Among its properties, Ga<sub>2</sub>Nb has an ML-estimated modulus of compression of 111 gigapascals.